# A fitted model's guesses for known or invented materials (not calculations)

At the ML-r²SCAN level, rhombohedral Sr₂Ir₃Sb [R3̄m] shows a least unscreened plasma energy over polarisations of 3.2 eV.

According to ML-r²SCAN, Nb3GeC [Pnma] has a least unscreened plasma energy over polarisations of 2.7 eV.

According to ML-r²SCAN, Sr5Mg6 [Cmmm] has a least unscreened plasma energy over polarisations of 2.8 eV.

At the ML-r²SCAN level, tetragonal ScNi₅V₂ [I4/mmm] shows a least unscreened plasma energy over polarisations of 2.4 eV.

According to ML-r²SCAN, orthorhombic DyWC₂ [Pnma] has a least unscreened plasma energy over polarisations of 2.7 eV.

According to ML-r²SCAN, tetragonal Nb₂CrRu [P4/mmm] has a least unscreened plasma energy over polarisations of 4.3 eV.

At the ML-r²SCAN level, trigonal La₂Pt₆Pr [P3̄m1] shows a least unscreened plasma energy over polarisations of 3.0 eV.

According to ML-r²SCAN, monoclinic Y₃Al₄In₈Ga₃Ru₃ [P2/m] has a least unscreened plasma energy over polarisations of 2.2 eV.

At the ML-r2SCAN+rVV10 level, monoclinic PdZr₂S₆ [C2/m] shows a least unscreened plasma energy over polarisations of 0.4 eV.

According to ML-r²SCAN, tetragonal CaIrGe₃ [I4mm] has a least unscreened plasma energy over polarisations of 4.0 eV.

According to ML-r²SCAN, Rh5CuAc4 [P4/mmm] has a least unscreened plasma energy over polarisations of 2.5 eV.

At the ML-r²SCAN level, tetragonal Ca₃Ir₂Cu [I422] shows a least unscreened plasma energy over polarisations of 2.4 eV.